A fitted model's guesses (not calculations)

Crystal; Symmetry; Case; Functional; Defect formation energy [eV]
Sr3In2As4; Pnnm; neutral Sr vacancy, Sr-rich; ML-r2SCAN+rVV10; 4.5
Ti₃AuN; Pm3̄m, cubic; neutral vacant nitrogen site (VN), N-rich; ML-DFT (r2SCAN); 4.7
Ti₆CuAl; P6̄m2, hexagonal; neutral vacant aluminum site (VAl), Al-rich; ML-DFT (r2SCAN); 3.7
Mg₈Ru₁₃Si₇; R3m, rhombohedral; neutral vacant magnesium site (VMg), Mg-rich; ML-DFT (r2SCAN); 1.8
HfAl₃Si; Cmcm, orthorhombic; neutral vacant aluminum site (VAl), Al-rich; ML-DFT (r2SCAN); 0.8
C₁₂H₁₁MgCl₂N₅O₃; P1̄, triclinic; neutral vacant hydrogen site (VH), H-rich; ML-r2SCAN+rVV10; 2.2
BaFe₂Ge₂; I4/mmm, tetragonal; neutral vacant iron site (VFe), Fe-rich; ML-DFT (r2SCAN); 0.8
CaNbO₃; Pnma, orthorhombic; neutral vacant calcium site (VCa), Ca-rich; ML-DFT (r2SCAN); 2.4
CaAg4P2; Cmmm; neutral Ca vacancy, Ca-rich; ML-DFT (r2SCAN); 3.6
SrSnGeO5; P21/c; neutral Sn vacancy, Sn-rich; ML-DFT (r2SCAN); 10.4
ZrPt₃; Pm3̄m, cubic; neutral vacant zirconium site (VZr), Zr-rich; ML-DFT (r2SCAN); 3.9
Pd5AgSi; P21/c; neutral Ag vacancy, Ag-rich; ML-DFT (r2SCAN); 1.2
Ta2CS2; R-3m; neutral S vacancy, S-rich; ML-r2SCAN+rVV10; 3.0
SrPtBi; P6̄m2, hexagonal; neutral vacant strontium site (VSr), Sr-rich; ML-r2SCAN+rVV10; 3.9
Ba₄SnS₆; R32, rhombohedral; neutral vacant sulfur site (VS), S-rich; ML-DFT (r2SCAN); 2.1
KAgCo₂S₄; I4̄2m, tetragonal; neutral vacant potassium site (VK), K-rich; ML-DFT (r2SCAN); 2.8
HfSnO₃; R3̄, rhombohedral; neutral vacant tin site (VSn), Sn-rich; ML-r2SCAN+rVV10; 3.7
FeAl(AsO₄)₂; P3₂21, trigonal; neutral vacant oxygen site (VO), O-rich; ML-r2SCAN+U; 2.9
NdMgSn; Pnma, orthorhombic; neutral vacant tin site (VSn), Sn-rich; ML-DFT (r2SCAN); 3.1
BaPd₂Bi₂; P4/nmm, tetragonal; neutral vacant barium site (VBa), Ba-rich; ML-r2SCAN+rVV10; 4.1
Hf₃AgC; Pm3̄m, cubic; neutral vacant carbon site (VC), C-rich; ML-DFT (r2SCAN); 3.2
AlSiO₃; R3̄, rhombohedral; neutral vacant oxygen site (VO), O-rich; ML-r2SCAN+rVV10; 6.6
Y4PbS2; Cmcm; neutral Y vacancy, Y-rich; ML-DFT (r2SCAN); 1.6
CaCuAsO₄; Imma, orthorhombic; neutral vacant calcium site (VCa), Ca-rich; ML-r2SCAN+U; 6.9